Estimates for ideal, clean interfaces

FePt(100) with a Be(10$\bar{1}$0) overlayer | ML-r2SCAN+rVV10 | work of separation: 5.2 J/m²
P4/mbm Nb3Si2(110) on P63/mmc Nb2GaC(0001) | ML-r2SCAN+rVV10 | work of separation: 4.6 J/m²
P$_2$O$_5$(100) with a SrF$_2$(110) overlayer | ML-r2SCAN+rVV10 | work of separation: 0.3 J/m²
Fd-3m Ca2Nb2O7(110) on P21/m HfS3(001) | ML-r2SCAN+rVV10 | work of separation: 0.3 J/m²
Pm-3m AuZn(111) on P63/mcm Zr5Si3(10-11) | ML-r2SCAN+rVV10 | work of separation: 3.2 J/m²
TiN(100) with a MgAg(100) overlayer | ML-r2SCAN+rVV10 | work of separation: 1.2 J/m²
Sc$_2$O$_2$S(0001) with a HoTe(100) overlayer | ML-r2SCAN+rVV10 (remark: this method failed a lab check: work of separation) | work of separation: 0.7 J/m²
RuP$_2$(001) with a PtS(110) overlayer | ML-r2SCAN+rVV10 | work of separation: 2.5 J/m²
Gd$_2$O$_3$(110) with a W$_2$B(101) overlayer | ML-r2SCAN+rVV10 (remark: this method failed a lab check: work of separation) | work of separation: 2.8 J/m²
LaCuO$_3$(10$\bar{1}$4) with a RhTe(10$\bar{1}$0) overlayer | ML-r2SCAN+rVV10 | work of separation: 0.9 J/m²
Zr$_3$GeO$_8$(001) with a Sr$_3$BiN(100) overlayer | ML-r2SCAN+rVV10 | work of separation: 1.9 J/m²
ZnGeAs$_2$(110) with a Zn(0001) overlayer | ML-r2SCAN+rVV10 (remark: this method failed a lab check: work of separation) | work of separation: 0.9 J/m²
Pmn21 WTe2(001) on Pmmn Cu3Al(001) | ML-r2SCAN+rVV10 | work of separation: 0.8 J/m²
LiF(100) with a Pt$_3$Ge(101) overlayer | ML-r2SCAN+rVV10 (remark: this method failed a lab check: work of separation) | work of separation: 0.4 J/m²
Co$_2$MnSi(111) with a VNi$_3$(101) overlayer | ML-r2SCAN+rVV10 | work of separation: 5.2 J/m²
Pb(100) with a Ba$_3$SnO(110) overlayer | ML-r2SCAN+rVV10 | work of separation: 1 J/m²
P63/mmc NiAs(10-10) on Fm-3m Li2S(111) | ML-r2SCAN+rVV10 (remark: this method failed a lab check: work of separation) | work of separation: 0.4 J/m²
Ca(111) on ZrN(001) (rock salt structure) | ML-r2SCAN+rVV10 (remark: this method has passed no lab check, and failed one on pairs that react) | work of separation: 1.4 J/m²
Pd$_7$Se$_4$(100) with an YRh$_2$(100) overlayer | ML-r2SCAN+rVV10 | work of separation: 3.7 J/m²
hexagonal GaN(11$\bar{2}$0) with an orthorhombic BiVO$_4$(010) overlayer | ML-r2SCAN+rVV10 | work of separation: 1.5 J/m²
Pa-3 PdSb2(100) on Fm-3m HfC(100) | ML-r2SCAN+rVV10 | work of separation: 1.3 J/m²
hexagonal NbN(10$\bar{1}$0) with a Mo(110) overlayer | ML-r2SCAN+rVV10 | work of separation: 3.8 J/m²
I41/amd Sn(100) on Pm-3m BaSnO3(110) | ML-r2SCAN+rVV10 (remark: this method failed a lab check: work of separation) | work of separation: 1.2 J/m²
Fd-3m HfMo2(110) on Pm-3m FeCo(110) | ML-r2SCAN+rVV10 | work of separation: 4.4 J/m²